Estimates from a network trained on simulations for known or invented materials.

## Ba₂Zn₃Se₅ in Cm, (001) slab, from the bulk band edges
ML-HSE06 results
ionization potential: 5.17 eV

## Dy5ZnS4 in P4/mmm
ML-r2SCAN+rVV10 results
remark: 4f levels left out
estimated bandgap: 0.00 eV

## Ti₅As₄ in P6₃/mcm
ML-PBEsol results
intrinsic resistivity at 300 K: 106 μΩ·cm

## a-(TeO₂)₀.₆(TiO₂)₀.₂₅(HfO₂)₀.₁₅
ML-r2SCAN+rVV10 results
remark: a learned potential made the glass
tensile modulus: 63 GPa

## MgWO₄·H₂O in C2/c, neutral O vacancy (VO), under oxygen-rich conditions
ML-r2SCAN results
energy of formation: 4.53 eV

## Al0.3125Ga0.6875As0.3125P0.6875/AlP0.875Sb0.125 on GaAs(001)
ML-HSE06+SOC results
remark: this method failed a lab check
band offset CBM(AlP₀.₈₇₅Sb₀.₁₂₅) − CBM(Al₀.₃₁₂₅Ga₀.₆₈₇₅As₀.₃₁₂₅P₀.₆₈₇₅): -0.35 eV

## HoTiVSe7 in R-3
ML-r2SCAN results
intrinsic resistivity at 300 K: 143 μΩ·cm

## K₂ScNi₃N₄ in P4̄m2
ML-r2SCAN results
formation energy: -0.34 eV/atom

## LiIn₂Ag₂ in R3̄m
ML-r2SCAN, from the Fermi surface results
⟨ω_p⟩: 6.87 eV

## amorphous Nb83Bi17 oxide
ML-r2SCAN with HSE06's shift results
remark: a learned potential made the glass; this method failed a lab check
estimated Tauc optical gap: 4.00 eV

## P4/nmm BiOBr(001) on Amm2 BaTiO3(010)
ML-r2SCAN+rVV10 results
remark: this method failed a lab check
work of separation: 0.36 J m-2

## Mg₂ZnAs₂ in Pmma, (212) slab
ML-r2SCAN results
surface energy σ: 0.60 J m-2

## In₃Tc deposited on a-ZrO₂
ML-r2SCAN results
remark: a learned potential made the glass
unrelaxed W_ad: 0.49 J m-2

## I4₁/amd YSi₂(001)/P6₃/mmc Ru(0001) stack, lattice match 4
ML-r2SCAN+rVV10 results
remark: this method failed a lab check
work of separation: 4.45 J m-2

## Fm3̄m RbF(100)/P4₂/mnm SnO₂(100) stack, lattice match 3
ML-r2SCAN+rVV10 results
remark: this method failed a lab check
work of separation: 0.30 J m-2

## a-(La₂O₃)₀.₄₅₉(CaO)₀.₄₉₆(Sc₂O₃)₀.₀₄₅
ML-r2SCAN+rVV10 results
remark: a learned potential made the glass
mass density: 5.18 g/cm3

## HfTiAu3Ga2Ge in Pmmm
ML-r2SCAN results
formation energy: -0.38 eV/atom

## Zr2ReB2 in P-1, (20-3) surface
ML-r2SCAN results
workfunction: 3.96 eV

## two-layer Hf₃Te₂ slab
ML-r2SCAN+rVV10 results
remark: this method failed a lab check
work of separation: 0.459 J m-2

## Ac₂Ti₂O₇ in I2₁3
ML-r2SCAN+U results
average electron effective mass: 1.80 m₀

## LiMg₂H₄ in Fd3̄m
ML-r2SCAN results
shear modulus: 29.4 GPa

## Mg₃Ca₄ in I4/mmm, (Ca_Mg + Mg_Ca) defect complex, charge: 0
ML-r2SCAN results
E_f (close antisite pair): 0.47 eV

## InSnTe₃ in P3̄1m, Te vacancy (VTe)
ML-r2SCAN+rVV10 with HSE06 band edges results
remark: further charges may be stable
charge-state transition level (0/-) referenced to the VBM: 0.78 eV

## Ba₂ThZnGa₄Ge₅ in P4̄m2
ML-r2SCAN results
Drude plasma frequency: 4.65 eV

## Zn(0001)/1L WSe₂ contact
ML-r2SCAN+rVV10 with HSE06 band edges results
remark: this method failed a lab check
E_c − E_F at the interface: 0.72 eV

## InLi₄As₃ in P4/mmm
ML-r2SCAN results
bulk modulus B_0: 42.6 GPa

## a-Al₂₁Ge₃₃Se₄₆ (at.%)
ML-r2SCAN+rVV10 results
remark: a learned potential made the glass
formation energy per atom: -0.46 eV/atom

## ZnHfO₃ in R3c, neutral Hf vacancy (VHf), under hafnium-rich conditions
ML-r2SCAN results
energy of formation: 15.67 eV

## MgS₀.₇₅Se₀.₀₆₂₅Te₀.₁₈₇₅/In₀.₄₃₇₅Ga₀.₅₆₂₅As₀.₃₁₂₅Sb₀.₆₈₇₅ on a (001) InP substrate
ML-HSE06+SOC results
remark: this method failed a lab check
band offset VBM(MgS₀.₇₅Se₀.₀₆₂₅Te₀.₁₈₇₅) − VBM(In₀.₄₃₇₅Ga₀.₅₆₂₅As₀.₃₁₂₅Sb₀.₆₈₇₅): -2.10 eV

## LiTe in Pmmn, (101) slab
ML-r2SCAN+D4 results
workfunction: 4.79 eV

## NaNbO₃/BaGeO₃ on a (001) SrTiO₃ substrate
an ML model of a dielectric-dependent hybrid+SOC results
remark: this method failed a lab check
band offset CBM(BaGeO₃) − CBM(NaNbO₃): -1.45 eV

## CuPd₃O₆ in Cmmm, neutral Cu vacancy (VCu), under copper-rich conditions
ML-r2SCAN results
energy of formation: 2.34 eV